Sr₄Ni₂O₇ (space group No. 14) was studied in ML-DFT-r2SCAN, where its clamped-ion permittivity ε_∞ computed with the r2SCAN functional equals 5.8.

Within ML-r2SCAN+rVV10, Pd(111) on MgF2(110) (rutile structure) (remark: this method failed a lab check) is found to have an ideal work of separation of 0.6 J/m^2.

Within ML-DFT-r2SCAN, ZrLa₃(1 1 2) (space group No. 71) is found to have a workfunction of 3.2 eV.

Within ML-r2SCAN+rVV10, melt-quenched amorphous Ge-S-Sb-Se (33 at.% S, 13 at.% Sb and 13 at.% Se, balance Ge) (remark: a learned potential made the glass) is found to have a modulus of elasticity of 33 GPa.

Sr0.5Ca0.5TiO3/Ba0.5Sr0.5HfO3 on SrZr0.25Sn0.75O3(001) was studied in an ML model of a dielectric-dependent hybrid+SOC (remark: this method failed a lab check), where its E_c(Ba₀.₅Sr₀.₅HfO₃) - E_c(Sr₀.₅Ca₀.₅TiO₃) equals 1.9 eV.

Within ML-r2SCAN+rVV10, melt-quenched amorphous SiCaGaON (29.5 at.% Si, 9.4 at.% Ca, 3.8 at.% Ga, 23.5 at.% O and 33.8 at.% N) (remark: a learned potential made the glass) is found to have a formation energy per atom (E_form) of -1.9 eV per atom.

Within ML-DFT-r2SCAN, Ba₄Pt₃Ga(0 0 1) (space group No. 25) is found to have a γ_surf of 0.3 J/m^2.

an Os(0001) coating on BeAl₂O₄(101) was studied in ML-r2SCAN+rVV10 (remark: this method failed a lab check), where its ideal work of separation equals 1.4 J/m^2.

AgCuHgAlSe₄ (space group No. 82) was studied in ML-HSE06+D3, where its predicted band gap equals 0.0 eV.

Y₄PdS₂(1 7 1) (space group No. 63) was studied in ML-DFT-r2SCAN, where its γ_surf equals 1.0 J/m^2.

Mn₂CoTl₂B₂(0 6 1) (space group No. 65) was studied in ML-DFT-r2SCAN, where its workfunction equals 4.1 eV.

Within ML-DFT-r2SCAN, Sn₅CrGa₂ (space group No. 140) is found to have a G-modulus of 20 GPa.

the a-Nd₀.₇Zr₀.₃O₁.₆₅/GaAs insulator-semiconductor interface was studied in ML-r2SCAN with hybrid band edges (remark: a learned potential made the glass; this method failed a lab check; 4f levels left out), where its electron tunneling barrier equals 1.9 eV.

Chromium replacing scandium (Cr_Sc) in scandium orthoaluminate (space group No. 62) (at the chemical potential limit most favorable to the defect) was studied in ML-r2SCAN with HSE06 band edges (remark: further charges may be stable), where its formation energy with the Fermi level at midgap equals 0.8 eV.

Within ML-GW (G₀W₀@r2SCAN), zirconium(IV) carbide (space group No. 225) is found to have a predicted band gap of 0.3 eV.

Within ML-DFT-r2SCAN, TlMg15ScSi7O32 (space group Cm) is found to have a bulk elastic modulus of 157 GPa.

Within ML-r2SCAN+rVV10, the (101) surface of BiAlS (space group Pnma) is found to have a γ_surf of 0.4 J/m^2.

Within ML-r2SCAN+rVV10 with HSE06 band edges, the MAX-phase Zr₂InN(0001)/orthorhombic SrZnO₂(001) contact (remark: this method failed a lab check) is found to have a φ_Bn of 0.4 eV.

Within ML-DFT-r2SCAN, LaSbSeS₂ (space group No. 143) is found to have a CBM effective mass of 0.7 m_e.

Ba₃LiAg₂Mo₃F₂₁ (space group No. 8) was studied in ML-DFT-r2SCAN, where its G-modulus equals 16 GPa.

Within ML-r2SCAN+rVV10, AlCH(0 0 1) (space group No. 129) is found to have an ionization potential (IP) of 3.6 eV.

Within ML-r2SCAN+rVV10, melt-quenched amorphous zinc silicon tungsten oxide (Si/(Zn+Si+W) = 0.2, W/(Zn+Si+W) = 0.12) (remark: a learned potential made the glass) is found to have a material density of 5.2 g/cc.

BaGd₄Si₃O₁₃(10-10) (space group No. 173) (from the bulk band edges) was studied in ML-DFT-r2SCAN, where its ionization potential (IP) equals 6.4 eV.

The (111) surface of BaZrSiO5 (space group Pmna) (from the bulk band edges) was studied in ML-DFT-HSE06, where its ionization potential (IP) equals 6.7 eV.